Estimates, from a fitted model

Columns: ML-estimated formation enthalpy [eV/atom]; ML-estimated volume per atom [Å³]; ML-estimated T_m [K]; ML-estimated Vickers hardness H_V [GPa]; ML-estimated Debye θ [K]
Si3GeF14 = -3.1 15.01 350 2.57 238
SbNiSr = -0.73 25.2 1400 3.17 237
Ba2La3Cu2F17 = -3.7 14.20 1300 3.11 312
ZrAg6NF7 = -1.6 14.56 880 1.73 208
ScFeCS = -0.9 13.27 1700 5.7 462
CdRuO3 (R-3c) = -1.2 11.42 1500 9.2 398
PrTmO3 = -3.9 14.48 2400 7.5 403
AsC2 (P4/nmm) = 0.58 15.35 930 10.6 341
Nb1.1Co1.9 = -0.18 13.08 1700 14.8 429
Mn3Sc2(TiO4)3 = -3.1 11.44 1800 8.5 563
SbAu2 (Fd-3m) = -0.01 20.0 900 2.11 164
Ni0.1Cu0.9AsO5.5H4 = -1.1 9.72 760 2.97 395
Mn3Sc2(SiO4)3 (Ia-3d) = -3.1 10.81 1800 11.0 651
EuBiS3 (Pnma) = -1.3 24.4 1300 1.89 218
trisilver phosphide (Ag3P) = 0.03 17.45 950 1.87 203
ErCoB2O6 = -2.7 9.63 1700 10.9 591